{"compound": "La₅Ru₂Bi", "space_group": "#123", "method": "ML-r2SCAN", "shear modulus [GPa]": 17.8}
{"compound": "AlₓGa₁₋ₓP (x = 0.5625)/InAs₁₋ₓSbₓ (x = 0.0625), pseudomorphic on InP(001)", "method": "ML-HSE06 + spin-orbit coupling", "remark": "this method failed a lab check", "barrier height for electrons going from Al₀.₅₆₂₅Ga₀.₄₃₇₅P to InAs₀.₉₃₇₅Sb₀.₀₆₂₅ [eV]": -0.53}
{"compound": "Al₂GeSe", "space_group": "#122", "method": "ML-r2SCAN+rVV10", "isotropic average of the lattice thermal conductivity tensor at 300 K without isotopic disorder (phonon Boltzmann equation, r2SCAN meta-GGA) [W/(m·K)]": 24.1}
{"compound": "Ba₂SrZnN", "space_group": "#14", "method": "ML-r2SCAN", "electron-phonon resistivity at 300 K [μΩ·cm]": 109}
{"compound": "melt-quenched amorphous Ga–Si–As (4 at.% Ga, 59 at.% Si and 37 at.% As)", "method": "ML-HSE06", "remark": "a learned potential made the glass", "predicted energy gap excluding band tails [eV]": 2.02}
{"compound": "Al₃O₅", "space_group": "#71", "system": "(011) slab, from the bulk band edges", "method": "ML-HSE06", "ionization potential [eV]": 8.74}
{"compound": "ZnGa₂Te₄(100) [I4̄]/AlSb(110) [F4̄3m] heterojunction", "method": "ML-r2SCAN+rVV10 with HSE06 band edges", "barrier height for holes going from ZnGa₂Te₄ to AlSb [eV]": -0.22}
{"compound": "Na₂Se·5H₂O", "space_group": "#63", "system": "(011) slab", "method": "ML-r2SCAN+rVV10", "surface energy γ [J/m^2]": 0.34}